Within ML-r2SCAN+rVV10, monolayer phosphorene on NbN(100) is found to have a work of separation without relaxation of 1.57 J m-2.
Cs2Li2Ga2Te4S (P-1) was studied in ML-HSE, where its estimated electronic band gap equals 2.62 eV.
Within ML-r²SCAN, a (010)-oriented Nb₂WO₈ surface (#59) is found to have a surface formation energy of 0.64 J m-2.
Within ML-r2SCAN+rVV10 with HSE06 band edges, Bi₂O₂Se(101) (I4/mmm) covered by CdP₂(110) (Pna2₁) is found to have a valence band lineup (CdP₂ measured from Bi₂O₂Se) of 0.53 eV.
Within ML-r2SCAN+rVV10, C₃₀H₃₀N₈O₆ (#2) is found to have an E_f of -0.14 eV per atom.
Within ML-r2SCAN+rVV10, Ag₂Sn₃Se₄ (#12) is found to have an estimated electronic band gap of 0.27 eV.
Within ML-r2SCAN+rVV10, P63/mmc Ti2GaC(0001) on Fm-3m MnSe(100) (remark: this method failed a lab check) is found to have a work of separation W_sep of 2.66 J m-2.
Within ML-r2SCAN+rVV10, Cmcm CaAg(010) on P4/mmm MnPt(110) (remark: this method failed a lab check) is found to have a work of separation W_sep of 2.31 J m-2.
GaN(0001̄) with a MgIn overlayer was studied in ML-r2SCAN with HSE06 band edges (remark: this method failed a lab check), where its Schottky barrier Φn equals 0.40 eV.
an amorphous SiO₂–HfO₂ dielectric stack incorporating a layer of Ge–Ra–O with cation fractions of 50% Ge and 50% Ra was studied in ML-r²SCAN (remark: a learned potential made the glass; this method failed a lab check; the HfO2 is largely crystalline), where its ΔVT equals -0.783 V.
Within ML-r²SCAN, CuV₄W₅ (#123) is found to have an estimated electronic band gap of 0.00 eV.
Within ML-r²SCAN, a (100)-oriented Ti₄CAu₅ surface (#12) is found to have a surface formation energy of 1.43 J m-2.
Within ML-r²SCAN, dilute-limit P incorporation in aluminium (Al) (#225) is found to have a heat of solution with respect to the pure elemental solute of 0.69 eV.
the InSb/SiO₁.₄₅N₀.₃₆ interface was studied in ML-r2SCAN with hybrid band edges (remark: a learned potential made the glass; this method failed a lab check), where its conduction band lineup (Si₁O₁.₄₅N₀.₃₆ measured from InSb) equals 4.50 eV.
La₁₅Si₆Pd₆Au₅ (#81) was studied in ML-GGA-PBEsol, where its intrinsic resistivity at 300 K equals 233 μΩ-cm.
Within ML-r²SCAN, Ga₄B₂N (#166) is found to have an E_f of -0.05 eV per atom.
Se on Y's site in Y2SeS2 (P21/c) (in the growth that favours it most) was studied in ML-r2SCAN+rVV10 with HSE06 band edges (remark: further charges may be stable), where its midgap formation energy equals 1.92 eV.
The (101̄4) face of barium titanium borate (BaTi(BO₃)₂) (#148) was studied in an ML model of the study of adsorption in HSE06 (starting from r2SCAN's structures), where its S adsorption energy (HSE06) equals 1.14 eV.
monolayer SnSe2 on Co(0001) was studied in ML-r2SCAN+rVV10, where its work of separation without relaxation equals 3.30 J m-2.
CsYS₂ (#166) was studied in ML-HSE, where its estimated electronic band gap equals 3.07 eV.
Within ML-RPBE, a (111)-oriented Ti₂WZn surface (#225) is found to have a RPBE adsorption energy of H of -0.82 eV.
Within ML-r2SCAN+rVV10 with HSE06 band edges, TiS₃(001) (P2₁/m) contacted by TiSb₂(110) (I4/mcm), lattice match 2 (remark: this method failed a lab check) is found to have a Schottky barrier Φn of 0.23 eV.
The (100) surface of VMo6S8 (P1) was studied in ML-RPBE, where its RPBE adsorption energy of C equals 3.06 eV.
Within ML-HSE06 + spin-orbit coupling, CdSe/MgSe0.75Te0.25 on GaSb(001) (remark: this method failed a lab check) is found to have a valence band lineup (CdSe measured from MgSe₀.₇₅Te₀.₂₅) of 0.23 eV.